Surrogate-model predictions

Crystal; Method; Remark; Work of separation [J/m²]
LaPt₂ (110) [Fd3̄m] grown on K₂Pt (110) [Fm3̄m]; surrogate r2SCAN+rVV10; this method failed a lab check: work of separation; 1.48
Ta₂C (0001) [P3̄m1] grown on CuSe₂ (010) [Pnnm]; surrogate r2SCAN+rVV10; -; 3.62
IrGe₄ (101̄1) [P3₁21] grown on Pt (111) [Fm3̄m]; surrogate r2SCAN+rVV10; -; 3.25
P63/mcm Ti5Si3(0001) on Pm-3n Nb3Te(111); surrogate r2SCAN+rVV10; -; 4.25
Pd₂B (010) [Pnnm] grown on ZrPtGe (001) [Pnma]; surrogate r2SCAN+rVV10; -; 2.9
I4/mmm ZrAl3(001) on P4/nmm LaCuOSe(102); surrogate r2SCAN+rVV10; this method failed a lab check: work of separation; 1.52
Pt₃Sn (111)/rutile-type TiO₂ (101); surrogate r2SCAN+rVV10; this method failed a lab check: a work of adhesion's change between two substrates; 0.91
Ta₃B₂ (111) [P4/mbm] grown on Mo₂GaC (0001) [P6₃/mmc]; surrogate r2SCAN+rVV10; -; 5.61
CoGa (110) [Pm3̄m] grown on Ti₅Te₄ (110) [I4/m]; surrogate r2SCAN+rVV10; -; 1.26
W₂C (101) [Pbcn] grown on Ba₂ZrO₄ (110) [I4/mmm]; surrogate r2SCAN+rVV10; this method failed a lab check: work of separation; 2.18
Cmcm TiSi2(010) on P-3m1 Ac2O3(0001); surrogate r2SCAN+rVV10; this method failed a lab check: work of separation; 1.73
Pm-3m TmMg(110) on Ibam Ti6Ge5(110); surrogate r2SCAN+rVV10; -; 2.77
Nb (111) [Im3̄m] grown on Sn (100) [I4₁/amd]; surrogate r2SCAN+rVV10; -; 3.03
P63mc MoN(10-10) on Im-3m Ta(110); surrogate r2SCAN+rVV10; -; 5.37
P-6m2 NbN(10-10) on Cmcm SrSn(111); surrogate r2SCAN+rVV10; -; 1.41
Nb₅Te₄ (110) [I4/m] grown on Cu₃VS₄ (100) [P4̄3m]; surrogate r2SCAN+rVV10; this method failed a lab check: work of separation; 0.8
Ni₃S₂ (101̄1) [R32] grown on ErAs (100) [Fm3̄m]; surrogate r2SCAN+rVV10; -; 1.78
Cmcm ZrSi2(010) on P21/c NdSe2(100); surrogate r2SCAN+rVV10; this method failed a lab check: work of separation; 1.66
Pm-3m FeRh(110) on P63/mmc Sr(10-11); surrogate r2SCAN+rVV10; -; 2.06
Na (110) [Im3̄m] grown on MnBi (101̄0) [P6₃/mmc]; surrogate r2SCAN+rVV10; -; 1.06
PbTe (110) [Fm3̄m] grown on ScVO₄ (101) [I4₁/amd]; surrogate r2SCAN+rVV10; -; 0.6
Sr₂PdO₃ (001) [Immm] grown on BaMg₂As₂ (101̄1) [P3̄m1]; surrogate r2SCAN+rVV10; -; 0.76
ZrSi₂ (001) [Cmcm] grown on RbTmS₂ (101̄4) [R3̄m]; surrogate r2SCAN+rVV10; this method failed a lab check: work of separation; 0.88
Pmc21 InGaN2(100) [wurtzite (11-20)] on Pnnm FeAs2(010); surrogate r2SCAN+rVV10; -; 1.67
P-6m2 WN(10-10) on Fm-3m LaSb(100); surrogate r2SCAN+rVV10; -; 1.35
Ti₃Al (0001) [P6₃/mmc] grown on Si₂N₂O (100) [Cmc2₁]; surrogate r2SCAN+rVV10; this method failed a lab check: work of separation; 3.8
Pt (110) [Fm3̄m] grown on KH (100) [Fm3̄m]; surrogate r2SCAN+rVV10; this method failed a lab check: work of separation; 2.27
I41/amd Mo2N(001) on Pm-3m HfIr3(100); surrogate r2SCAN+rVV10; -; 4.67
Pm-3m TiTc(110) on P63/mmc ZrNi3(10-10); surrogate r2SCAN+rVV10; -; 4.6
I4/mmm MoSi2(110) on Pm-3m ErMg(100); surrogate r2SCAN+rVV10; -; 3.16
Mo₂N (001) [I4₁/amd] grown on MgRh₂O₄ (100) [Fd3̄m]; surrogate r2SCAN+rVV10; this method failed a lab check: work of separation; 3.5
NbN (100) [Fm3̄m] grown on Cu₃TaSe₄ (110) [P4̄3m]; surrogate r2SCAN+rVV10; this method failed a lab check: work of separation; 0.91